formula; method; remark; n-type barrier height [eV]
Y₂BiO₂(001)/Sr₂Ta₂O₇(010), fit 2; ML-r2SCAN+rVV10 with HSE06 band edges; this method failed a lab check; -0.15
P21/m MoTe2(001) on Pm-3m ScF3(100); ML-r2SCAN+rVV10 with HSE06 band edges; this method failed a lab check; 1.76
TiSi(001)/tetragonal PbTiO₃(100); ML-r2SCAN+rVV10 with HSE06 band edges; this method failed a lab check; 0.37
TiAlN₂(001) [rock salt (100)]/TiO₂(100) (P4₂/mnm); ML-r2SCAN+rVV10 with HSE06 band edges; this method failed a lab check; 0.52
ZrSi(010)/DyCl₃(001); ML-r2SCAN+rVV10 with HSE06 band edges; "this method failed a lab check; 4f levels left out"; 0.62
TiSi(110)/PtO₂(110); ML-r2SCAN+rVV10 with HSE06 band edges; this method failed a lab check; 0.88
Th(100)/ZrMo₂O₈(001); ML-r2SCAN+rVV10 with HSE06 band edges; this method failed a lab check; 0.35
P63/mmc Ti2InN(0001) on P4/nmm AcOCl(001); ML-r2SCAN+rVV10 with HSE06 band edges; this method failed a lab check; 1.29
Pm-3m MgAg(111) on P-3m1 Pr2O3(0001); ML-r2SCAN+rVV10 with HSE06 band edges; "this method failed a lab check; 4f levels left out"; 1.38
Pd₂Si(10-10)/BaSiN₂(010); ML-r2SCAN+rVV10 with HSE06 band edges; this method failed a lab check; 3.50
P-6m2 MoP(10-10) on R-3m AgScO2(01-12); ML-r2SCAN+rVV10 with HSE06 band edges; this method failed a lab check; 1.23
Cr₂AlC(0001)/SrSb₂O₆(10-11); ML-r2SCAN+rVV10 with HSE06 band edges; this method failed a lab check; 0.53